- non-crystalline SiGaAlO<sub>x</sub> (Si:Ga:Al = 72:16:12): ML-r2SCAN (remark: a learned potential made the glass) static relative permittivity 4.78
- Ni3Al4O9 in P-1: ML-r2SCAN electron band mass 13.4 m_0
- Sr3Hf on amorphous HfSiO4: ML-r2SCAN (remark: a learned potential made the glass) unrelaxed work of adhesion 2.74 J/m²
- Bi<sub>8</sub>PtSi<sub>7</sub>O<sub>28</sub> in P1, No. 1: ML-r2SCAN electron band mass 7.6 m_0
- Mg0.25Zn0.75O/Mg0.3125Zn0.6875O on ZnO(10−10): ML-HSE06 + SOC (remark: this method failed a lab check) hole barrier from the first layer into the second layer 0.08 eV
- non-crystalline Ge–Si–Se–S (36 at.% Ge, 7 at.% Si, 34 at.% Se and 23 at.% S): an ML model of a learned potential density 3.81 g/cc
- Zr<sub>2</sub>BiZn in Pnma, No. 62: ML-r²SCAN+rVV10 plasma frequency 2.24 eV
- TaNi<sub>4</sub>B<sub>3</sub>C in P-6m2, No. 187, (11-23) facet: ML-r2SCAN specific surface energy 2.10 J/m²
- Li<sub>3</sub>Zr<sub>3</sub>Ti<sub>11</sub>Sb<sub>8</sub> in R-3m, No. 166: ML-r²SCAN+rVV10 mean linear CTE at 300 K 10.5 ×10⁻⁶ K⁻¹
- TiTaN in P-3m1, (0001) surface: ML-r2SCAN E<sub>ad</sub> of F using r²SCAN -2.76 eV
- Mn<sub>3</sub>FeCu<sub>2</sub> in P4/mmm, No. 123: ML-r²SCAN+rVV10 estimated energy band gap 0.00 eV
- amorphous Si71Al29 oxynitride with 11% N: an ML model of a learned potential density 2.45 g/cc
- Re(0001) on Bi2O3(−101) (bismite structure): ML-r²SCAN+rVV10 with HSE06 band edges Schottky barrier height for electrons 1.32 eV
- C2H2CdClN3 in C2/c: ML-r²SCAN+rVV10 effective mass of a hole (m*<sub>h</sub>) 3.8 m_0
- Zr<sub>5</sub>ZnPb<sub>3</sub> in P6<sub>3</sub>/mcm, No. 193: ML-r2SCAN formation enthalpy -0.42 eV per atom
- non-crystalline SiInTiO<sub>x</sub> (Si:In:Ti = 49:31:20): ML-r2SCAN (remark: a learned potential made the glass) form. energy -2.74 eV per atom